Estimated by a model fitted to DFT

According to ML-HSE06, migration of the Re interstitial in GaN (q = +1) has a migration barrier of 1.61 eV. According to ML-predicted r²SCAN, Zr migration by the interstitial mechanism in WS2 (P63/mmc) (bulk 2H, charge 0) has a migration barrier of 1.46 eV. According to ML-predicted HSE06, migration of the N interstitial in orthorhombic YF₃ (Pnma) (q = +3) has a migration barrier of 1.09 eV. At the estimated r²SCAN level, B-vacancy-assisted migration of B-site Ca in zinc blende BAs (F4̄3m) (q = -4) shows a migration barrier of 3.69 eV. At the surrogate r²SCAN level, migration of the B interstitial in GaP (q = +3) shows a migration barrier of 1.19 eV. According to estimated r²SCAN, Ge migration by the vacancy mechanism in SnO2 (P42/mnm) (rutile, on Sn's site, paired with a vacancy of Sn, charge -4) has a migration barrier of 2.58 eV. At the surrogate r²SCAN level, migration of the S interstitial in θ-Al₂O₃ (C2/m) (q = +2) shows a migration barrier of 0.71 eV. According to ML-HSE06, migration of the Al interstitial in tetragonal SrTiO₃ (I4/mcm) (q = +3) has a migration barrier of 1.08 eV. At the ML-predicted HSE06 level, migration of the Zr interstitial in GaAs (q = +4) shows a migration barrier of 2.28 eV. According to estimated r²SCAN, migration of the Br interstitial in Ge (q = +3) has a migration barrier of 1.73 eV. At the ML-r²SCAN level, migration of the Hf interstitial in 4H-SiC (P6₃mc) (q = +2) shows a migration barrier of 2.22 eV. At the ML-predicted r²SCAN level, S migration by the interstitial mechanism in Y3Al5O12 (Ia-3d) (garnet, charge 0) shows a migration barrier of 0.85 eV. At the ML-predicted r²SCAN level, N migration by the vacancy mechanism in CdTe (F-43m) (zinc-blende, on Te's site, paired with a vacancy of Te, charge +3) shows a migration barrier of 1.21 eV. According to surrogate HSE06, migration of the Ti interstitial in ZnO (q = 0) has a migration barrier of 1.15 eV. According to surrogate r²SCAN, migration of the Sr interstitial in rhombohedral YOF (R3̄m) (q = +2) has a migration barrier of 1.84 eV. At the estimated HSE06 level, migration of the Au interstitial in tetragonal ZrO₂ (P4₂/nmc) (q = -1) shows a migration barrier of 1.35 eV.